Estimated by a model fitted to DFT

beta-Si3N4 (P63/m), complex of substitutional C on the N sublattice and Ca at a Si site by ML-predicted HSE06 (remark: shallow levels aren't counted) -> transition level for 0/-1 relative to the VBM 1.59 eV
zinc-blende InP (F-43m), complex of one Co atom in an interstitial position and Si occupying one In site at nearest-neighbour separation by ML-estimated HSE06 -> binding energy in the neutral charge state -0.29 eV
wurtzite AlN, first-neighbour pair formed by Mn on the Al sublattice and Ca on the Al sublattice by estimated HSE06 -> binding energy (positive if they attract) (between neutral defects) 1.13 eV
Hf0.5Zr0.5O2 in hafnia's polar orthorhombic form, with Hf and Zr in alternate (001) planes, complex of the Cr interstitial and Se at a site normally held by O at nearest-neighbour separation by ML-HSE06 (remark: shallow levels aren't counted) -> transition level above valence band (+8/+6) 0.54 eV
wurtzite ZnO (P63mc), substitutional Be on the Zn site with Mg at a site normally held by Zn as its nearest neighbour by surrogate HSE06 (remark: shallow levels aren't counted) -> E(+1/0) − E_VBM 0.13 eV
monoclinic HfO2, extra, interstitial sodium atom beside sulfur in place of one oxygen atom by ML-estimated HSE06 -> binding energy at E_F = mid-gap 0.14 eV
cuprite Cu2O, Al in place of one Cu atom next to In substituting for Cu by estimated HSE06 -> binding energy at E_F = the valence band's top -1.12 eV
silicon, single Ni interstitial in the first coordination shell of the Co_i defect by estimated HSE06 (remark: shallow levels aren't counted) -> distance of the +1/0 level below the conduction band 0.12 eV
zinc-blende ZnS (F-43m), vacancy of S next to interstitial Fe by surrogate HSE06 (remark: shallow levels aren't counted) -> +2/+1 level relative to the VBM 1.11 eV
cubic Y2O3 (Ia-3), interstitial Li next to interstitial Na by ML-HSE06 -> binding energy with pair and constituents neutral 0.48 eV
wurtzite GaN, Hf-on-Ga substitution immediately neighbouring the Hf_Ga substitutional defect by ML-estimated HSE06 -> pair binding energy for a Fermi level at mid-gap -0.37 eV
alpha-quartz SiO2 (P3221), extra, interstitial oxygen atom beside a fluorine interstitial by ML-estimated HSE06 (remark: shallow levels aren't counted) -> location of ε(0/-1) above the valence band edge 3.04 eV
ZnTe (F-43m), single Zn vacancy adjacent to the Li_Zn substitutional defect by estimated HSE06 (remark: shallow levels aren't counted) -> thermodynamic 0/-1 level above the valence band 0.1 eV
quartz-type GeO2, first-neighbour pair formed by K substituting for Ge and the Be_i defect by estimated HSE06 -> binding energy, neutral complex from neutral partners 8.53 eV
SiGe, ordered as zinc blende (the real alloy is random), interstitial N next to interstitial O by estimated HSE06 -> energy lowering upon pairing, N_i(0) + O_i(0) → N_i–O_i(0) 0.83 eV
SiC (F-43m), substitutional Sn on the Si sublattice diffusing with a Si vacancy with charge +2, 3C by ML-r2SCAN -> activation energy for migration 5.99 eV